Estimated by a model fitted to DFT

At the estimated HSE06 level, Co migration by the interstitial mechanism in Si (Fd-3m) (diamond-cubic, charge +2) shows a migration barrier of 0.69 eV. According to estimated r2SCAN, Mn migration by the interstitial mechanism in GeO2 (P3121) (α-quartz, charge +3) has a migration barrier of 0.38 eV. According to surrogate HSE06, As migration by the interstitial mechanism in ZrO2 (P42/nmc) (tetragonal, charge +3) has a migration barrier of 2.09 eV. According to ML-estimated r2SCAN, Au_i migration in zinc-blende ZnTe (q = -1) has a migration barrier of 0.72 eV. At the ML-estimated r2SCAN level, S_i migration in zinc-blende GaP (q = 0) shows a migration barrier of 1.01 eV. According to surrogate r2SCAN, Sb migration by the interstitial mechanism in ZrSiO4 (I41/amd) (zircon-type, charge +3) has a migration barrier of 1.55 eV. According to ML-r2SCAN, diffusion of the Lu_Si-V_Si complex in 4H-SiC (q = -2) has a migration barrier of 3.61 eV. According to ML-estimated r2SCAN, Sn_i migration in zinc-blende AlAs (q = 0) has a migration barrier of 1.01 eV. According to ML-estimated r2SCAN, Co migration by the vacancy mechanism in Pt (Fm-3m) (fcc, on Pt's site, paired with a vacancy of Pt) has a migration barrier of 1.28 eV. At the estimated r2SCAN level, As migration by the interstitial mechanism in SnO (P4/nmm) (tetragonal, charge +5) shows a migration barrier of 1.28 eV. According to ML-predicted HSE06, diffusion of the As_F-V_F complex in fluorite-type CaF2 (q = -1) has a migration barrier of 2.15 eV. According to estimated r2SCAN, W migration by the interstitial mechanism in BeO (P63mc) (wurtzite, charge 0) has a migration barrier of 1.88 eV. At the ML-HSE06 level, In migration by the interstitial mechanism in HfO2 (P21/c) (monoclinic, charge +1) shows a migration barrier of 2.18 eV. At the ML-predicted r2SCAN level, C_i migration in ordered zinc-blende SiGe (q = -1) shows a migration barrier of 0.7 eV. At the ML-predicted r2SCAN level, Br_i migration in zinc-blende ZnS (q = +1) shows a migration barrier of 0.63 eV. At the estimated r2SCAN level, Nb_i migration in diamond-cubic Ge (q = +2) shows a migration barrier of 1.53 eV.